- NbNiSn4 (P6/mmm): ML-r2SCAN meta-GGA interband ε2 at 1 eV 43.4
- Ba2YGa (P4/mmm): ML-r2SCAN meta-GGA interband ε2 at 1 eV 29.1
- Zn3Rh13 (Amm2): ML-r2SCAN meta-GGA interband ε2 at 1 eV 85
- Ca4Mn9Al3Mo3As14 (C2/m): ML-r2SCAN+rVV10 interband ε2 at 1 eV 13.4
- ZrCo3 (Pm-3m): ML-r2SCAN meta-GGA interband ε2 at 1 eV 20.7
- Zr2CrCu (P3_112): ML-r2SCAN meta-GGA interband ε2 at 1 eV 42.9
- SrCaMg2In4 (C2/m): ML-r2SCAN meta-GGA interband ε2 at 1 eV 38.5
- Mg4Ag5Zn (P4/mmm): ML-r2SCAN meta-GGA interband ε2 at 1 eV 6.8
- Ni2SbS (R3m): ML-r2SCAN meta-GGA interband ε2 at 1 eV 35.4
- TiPd2P (P4/mmm): ML-r2SCAN meta-GGA interband ε2 at 1 eV 32.0
- Mg6Zr5Sb (Immm): ML-r2SCAN meta-GGA interband ε2 at 1 eV 35.5
- RaSr3Hf2Zr2As8 (C2/m): ML-r2SCAN meta-GGA interband ε2 at 1 eV 9.2
- Zr3NbBi (C2/m): ML-r2SCAN meta-GGA interband ε2 at 1 eV 38.5
- La8ZrZn2Ru (P3m1): ML-r2SCAN meta-GGA interband ε2 at 1 eV 53.8
- La5Y15Al16Ag4 (P-6m2): ML-r2SCAN meta-GGA interband ε2 at 1 eV 38.5
- Ca3Au2P3 (Cmcm): ML-r2SCAN meta-GGA interband ε2 at 1 eV 7.3
- Hf2ZrIr (P4/mmm): ML-r2SCAN meta-GGA interband ε2 at 1 eV 39.8
- YPd7As2 (I4/mmm): ML-r2SCAN meta-GGA interband ε2 at 1 eV 20.6
- TiMoIn5 (P4/mmm): ML-r2SCAN meta-GGA interband ε2 at 1 eV 24.7
- SrNi5Sb2 (Immm): ML-r2SCAN meta-GGA interband ε2 at 1 eV 32.8
- Lu5In2Rh8S18 (R3): ML-r2SCAN meta-GGA interband ε2 at 1 eV 6.3
- Pd4GaBi (P4/mmm): ML-r2SCAN meta-GGA interband ε2 at 1 eV 27.6
- CaRu11Al (C2/m): ML-r2SCAN meta-GGA interband ε2 at 1 eV 67
- Cd4Zn3Sb5 (P-4m2): ML-r2SCAN meta-GGA interband ε2 at 1 eV 8.6